Surrogate-model predictions

ML-estimated HSE gives the (Vac_S–Co_i) defect complex in 2H-molybdenum(IV) sulfide (remark: shallow levels aren't counted) a (+/0) defect level above the top of the valence band of 0.17 eV.
estimated HSE predicts that the (Ca_In–O_i) defect complex in cubic indium sesquioxide (remark: shallow levels aren't counted) has a (+/0) defect level above the top of the valence band of 1.24 eV.
ML-estimated HSE predicts that Be on Si's site next to Ge on Si's site in alpha-quartz SiO2 (P3221) (remark: shallow levels aren't counted) has a (−/2−) defect level above the top of the valence band of 3.04 eV.
ML-HSE gives the (Sc_Zn–Cl_i) defect complex in zinc telluride (remark: shallow levels aren't counted) a (2+/0) defect level above the top of the valence band of 0.19 eV.
surrogate HSE gives the (Ba_Cu–C_i) defect complex in cuprite (dicopper oxide) (remark: shallow levels aren't counted) a (0/−) defect level above the top of the valence band of 1.27 eV.
surrogate HSE predicts that the (Ga_O–Sn_Zr) defect complex in baddeleyite (zirconium oxide) (remark: shallow levels aren't counted) has a (3+/+) defect level above the top of the valence band of 2.68 eV.
ML-predicted HSE gives Cd on W's site next to Ta on W's site in 2H-WS2 (P63/mmc) (remark: shallow levels aren't counted) a (−/2−) defect level above the top of the valence band of 0.84 eV.
surrogate HSE gives the (Sb_B–Si_B) defect complex in boron nitride (F-43m, No. 216) (remark: shallow levels aren't counted) a (0/−) defect level above the top of the valence band of 4.87 eV.
ML-predicted HSE gives the (Ba_Be–C_i) defect complex in wurtzite beryllia (P63mc, No. 186) (remark: shallow levels aren't counted) a (+/0) defect level above the top of the valence band of 4.16 eV.
ML-HSE gives Ag on Ga's site next to Fe on Ga's site in beta-Ga2O3 (C2/m) (remark: shallow levels aren't counted) a (−/2−) defect level above the top of the valence band of 2.11 eV.
ML-predicted HSE gives C on N's site next to interstitial Fe in β-Si3N4 (P63/m) (remark: shallow levels aren't counted) a (2+/+) defect level above the top of the valence band of 0.89 eV.
estimated HSE predicts that the (Ca_Ge–Si_Ge) defect complex in alpha-quartz germanium oxide (remark: shallow levels aren't counted) has a (0/−) defect level above the top of the valence band of 2.32 eV.
surrogate HSE gives the (K_Al–La_Al) defect complex in θ-aluminium oxide (remark: shallow levels aren't counted) a (2+/+) defect level above the top of the valence band of 0.42 eV.
ML-estimated HSE predicts that the (Ni_i–O_i) defect complex in A-lanthanum(III) oxide (remark: shallow levels aren't counted) has a (0/−) defect level above the top of the valence band of 2.6 eV.
ML-HSE predicts that a Li interstitial adjacent to a vanadium interstitial in gallium(III) arsenide (remark: shallow levels aren't counted) has a (3+/2+) defect level above the top of the valence band of 0.08 eV.
estimated HSE gives the (S_N–Sn_Al) defect complex in aluminum nitride (remark: shallow levels aren't counted) a (0/−) defect level above the top of the valence band of 5.41 eV.
surrogate HSE gives the (Sc_Ga–Vac_Ga) defect complex in IGZO (P2/m, No. 10) (ordered arrangement of the alloy atoms) (remark: shallow levels aren't counted) a (0/3−) defect level above the top of the valence band of 1.66 eV.
estimated HSE gives the (Ga_C–O_i) defect complex in 4H-silicon carbide (P63mc, No. 186) (remark: shallow levels aren't counted) a (0/−) defect level above the top of the valence band of 1.84 eV.